V2OF5 (P1) was studied in ML-r2SCAN+U and HSE06, where its strongest infrared line's intensity equals 1030 km/mol.